Surrogate-model predictions

ML-estimated hybrid DFT (HSE06) gives the Fe–N complex (Fe_i–N_i) in m-ZrO2 (remark: shallow levels aren't counted) a double donor level (2+/+) below Ec of 3.22 eV. surrogate hybrid DFT (HSE06) gives Na on Hf's site next to interstitial N in monoclinic HfO2 in P21/c a binding energy (Na_Hf^3- + N_i^+ ⇌ (Na_Hf-N_i)^2-, positive = bound) of 1.84 eV.